These calculated values have been blurred a little, so none is exact

According to approximate HSE06, B on the Si sublattice with a single Ge atom replacing Si as its nearest neighbour in α-quartz SiO2 has a transition level above valence band (+1/0) of -0.01 eV.
According to approximate HSE06, a La_Hf substitution next to the O vacancy in monoclinic HfO2 (P21/c) (remark: at or just beyond a band edge in HSE06) has a transition level above valence band (-2/-3) of 5.95 eV.
At the approximate HSE06 level, a Ge_La substitution next to substitutional silicon on the lanthanum sublattice in hexagonal La2O3 shows a 0/-2 level relative to the VBM of 4.4 eV.
According to approximate HSE06, C replacing a Si atom next to an O_N substitution in β-Si3N4 (remark: some electrons of C_Si–O_N(-3) may be the host's own) has a location of ε(-2/-3) above the valence band edge of 4.65 eV.
At the approximate HSE06 level, B at a site normally held by Al paired with a single Al vacancy at nearest-neighbour distance in wurtzite AlN (remark: B_Al–v_Al can rearrange into a lower defect) shows a transition level for -1/-2 relative to the VBM of 2.45 eV.
At the approximate HSE06 level, silicon at a carbon site next to a V_C vacancy in diamond shows a +1/0 charge-state transition energy above the VBM of 0.26 eV.
According to approximate HSE06, the O interstitial adjacent to the O_i defect in crystalline InGaZnO4, with Ga and Zn ordered in rows has a ε(0/-2) − E_V of 2.46 eV.
At the approximate HSE06 level, substitutional Li on the Ga sublattice next to a Zn_Ga substitution in wurtzite GaN (P63mc) (remark: the host may rearrange around Li_Ga–Zn_Ga(+1); a lower state of Li_Ga–Zn_Ga(+1) may be missing; the host may rearrange around Li_Ga–Zn_Ga(0)) shows a transition level above valence band (+1/0) of 0.48 eV.
At the approximate HSE06 level, a N atom occupying an O site in monoclinic ZrO2 (P21/c) shows a transition level above valence band (+4/+2) of 1.78 eV.
At the approximate HSE06 level, the N_S-V_Mo pair in bulk 2H-MoS2 (remark: the host may rearrange around N_S–v_Mo(-2); the host may rearrange around N_S–v_Mo(-3); N_S–v_Mo(-3) may not be converged; N_S–v_Mo can rearrange into a lower defect) shows a -2/-3 charge-state transition energy above the VBM of 1.51 eV.
According to approximate HSE06, a nearest-neighbor pair of Y in place of one Hf atom and a Si_Hf substitution in hafnon, HfSiO4 has a location of ε(-2/-3) above the valence band edge of 5.99 eV.
At the approximate HSE06 level, a nearest-neighbor pair of S in place of one Si atom and a N atom occupying a Si site in silicon shows a ε(+1/0) referenced to the valence band edge of 1.33 eV.